ML-r2SCAN+rVV10 gives non-crystalline Sr–H (76 at.% Sr and 24 at.% H, ρ = 2.146 g/cm³) (remark: a learned potential made the glass) a Young's modulus of 25 GPa.

ML-r2SCAN+rVV10 predicts that amorphous Si69B18Li13 oxide (remark: a learned potential made the glass) has a Young's modulus of 57 GPa.

ML-r2SCAN+rVV10 predicts that non-crystalline aluminum phosphorus oxide (P/(Al+P) = 0.45) (remark: a learned potential made the glass) has a Young's modulus of 79 GPa.

ML-r2SCAN predicts that a-Sn–Al–Si (67 at.% Sn, 8 at.% Al and 25 at.% Si) (remark: a learned potential made the glass; the modulus is about 15% above a fully relaxed glass's) has a Young's modulus of 60 GPa.